compound; space group; case; theory; remark; result
bastnäsite-(Y) (Y(CO3)F); -; -; ML-DFT-r2SCAN; -; static εr 10.9
bilayer CoC2N2S2; -; -; ML-r2SCAN+rVV10; this method failed a lab check; ideal work of separation 0.219 J m-2
Be3 Ni1 O4; I222; -; ML-DD-r2SCANH with spin-orbit coupling; -; estimated Eg 5.07 eV
Au4 Ga4 Y3; Immm; -; ML-DFT-r2SCAN; -; resistivity ρ at 300 K 37.0 micro-ohm cm
MnRh3Sb4; Aem2; Rh migration by the vacancy mechanism, path: the easiest; ML-r2SCAN on a learned potential's paths; -; migration energy barrier 1.94 eV
amorphous Si31S69; -; -; ML-r2SCAN+rVV10; a learned potential made the glass; mass density (ρ) 2.05 g/cc
Hg0.25Cd0.6875Mg0.0625Te/CdS0.1875Se0.0625Te0.75 interface grown on CdTe(001); -; -; ML-HSE06 + spin-orbit coupling; this method failed a lab check; valence-band offset (first layer minus the second layer) 0.14 eV
AlxGa1−xAs (x = 0.25)/In0.6875Al0.25Ga0.0625As0.4375P0.5625 interface grown on GaAs(001); -; -; ML-HSE06 + spin-orbit coupling; this method failed a lab check; conduction-band offset (second layer minus the first layer) -0.18 eV
Cs1 O3 V1; P21/c; (011) face; ML-DFT-r2SCAN; -; ionisation energy 5.99 eV
Na(110) on Nb2O5(100) (B-type pentoxide structure); -; -; ML-r2SCAN+rVV10; this method failed a lab check; work of separation W_sep 1.32 J m-2
La2 Mo1 O6; P-1; -; ML-DFT-r2SCAN; without LO-TO splitting; ω_max(Γ) 878 cm^-1
Co3Lu on amorphous ZrO2; -; -; ML-DFT-r2SCAN; a learned potential made the glass; work of adhesion Wad for rigid separation 3.38 J m-2